Estimates, from a fitted model

Columns: ML-estimated volume per atom [Å³]; ML-estimated bulk modulus [GPa]; ML-estimated formation enthalpy [eV/atom]; ML-estimated melting point T_m [kelvin]
C2/m Pb6CeBrO7: 20.5 37 -1.64 1241
Zn2MnLi2F10: 10.94 65 -2.76 904
AlCe3Br3: 31.1 39 -1.49 1330
PtKAsS2: 23.7 29 -0.72 977
KBiI4O12: 16.18 33 -0.65 801
Mg10HoSi2: 21.9 50 -0.18 1007
Ca2.7La1.3Bi3: 33.3 42 -1.06 1649
Na2ZnFe3P3O12F: 11.44 100 -2.31 1279
ErCr4Si8: 13.45 150 -0.36 1687
Sr3VGa3Ge2O14: 13.43 100 -2.57 1560
K0.03Rb2.97Nb2Br9: 32.2 13 -1.57 922
MoHTi2S3Cl6: 22.9 17 -1.28 582
NaZnP0.99As0.01O4: 13.23 48 -2.42 1169
CS2Se2Cl: 24.1 13 0.05 404
Ba3Zr2Se7: 29.5 56 -1.94 1704
PbSn3Sr2O9: 13.46 160 -2.26 1843